Estimated by a model fitted to DFT

A complex of substitutional Ga on the Si site and substitutional Mg on the Si site in zircon-type HfSiO₄ was studied in ML-estimated HSE06, where its binding energy (positive if they attract) (Ga_Si(+1) + Mg_Si(+1) → Ga_Si–Mg_Si(+2)) equals 0.64 eV.
Within ML-HSE06, a complex of substitutional Zr on the Si site and C in an interstitial position in low quartz (SiO₂) is found to have a binding energy (positive if they attract) (between neutral defects) of 0.72 eV.
A complex of substitutional Ga on the O site and N in an interstitial position in hexagonal La₂O₃ (space group P-3m1, #164) was studied in ML-HSE06 (remark: shallow levels aren't counted), where its transition level below conduction band (+7/+6) equals 4.34 eV.
A complex of a P-on-In antisite and C in an interstitial position in InP was studied in ML-HSE06, where its binding energy (positive if they attract) (P_In(+1) + C_i(0) → P_In–C_i(+1)) equals 1.96 eV.
A complex of substitutional Cd on the Be site and substitutional Sc on the Be site in wurtzite BeO (space group P6₃mc, #186) was studied in ML-HSE06 (remark: shallow levels aren't counted), where its transition level above valence band (+1/-1) equals 7.36 eV.
Sc-vacancy-assisted migration of Sc-site Ca in bixbyite Sc₂O₃ (charge state -4) was studied in surrogate r2SCAN, where its migration barrier equals 2.52 eV.
A complex of Br on a lattice site and N on a lattice site in Si was studied in surrogate HSE06, where its binding energy (positive if they attract) (Br_Si(+1) + N_Si(0) → Br_Si–N_Si(+1)) equals 2.7 eV.
Within ML-predicted HSE06, a complex of substitutional Ca on the W site and substitutional Ti on the W site in tungstenite (WS₂) (space group P6₃/mmc, #194) (remark: shallow levels aren't counted) is found to have a transition level above valence band (0/-1) of 0.2 eV.
Within ML-r2SCAN, C migration by the interstitial mechanism in HfO2 (space group P21/c) (monoclinic, charge 0) is found to have a migration barrier of 2.17 eV.
Within ML-predicted HSE06, a complex of substitutional O on the C site and substitutional Pt on the Si site in 4H-SiC (remark: shallow levels aren't counted) is found to have a transition level below conduction band (0/-1) of 0.86 eV.
A complex of substitutional Mg on the Ga site and substitutional Na on the Ga site in GaN was studied in ML-estimated HSE06, where its binding energy (positive if they attract) (Mg_Ga(-1) + Na_Ga(-2) → Mg_Ga–Na_Ga(-3)) equals -1 eV.
Within ML-HSE06, a complex of substitutional As on the O site and substitutional Be on the In site in bixbyite In₂O₃ is found to have a binding energy (positive if they attract) (As_O(+5) + Be_In(0) → As_O–Be_In(+5)) of 3.3 eV.
Within ML-predicted HSE06, Mg on Zr's site next to W on Zr's site in monoclinic ZrO2 (space group P21/c) (remark: shallow levels aren't counted) is found to have a transition level below conduction band (-1/-2) of 1.23 eV.
A complex of substitutional Al on the B site and substitutional O on the N site in hexagonal BN was studied in ML-estimated HSE06, where its binding energy (positive if they attract) (Fermi level at the valence band's top) equals 1.15 eV.
A complex of S on a lattice site and Sr on a lattice site in cubic diamond (C) was studied in surrogate HSE06, where its binding energy (positive if they attract) (Fermi level at mid-gap) equals 5.29 eV.
Within ML-predicted HSE06, a complex of a single vacancy and Cu in an interstitial position in Ge (remark: shallow levels aren't counted) is found to have a transition level above valence band (-1/-2) of 0.39 eV.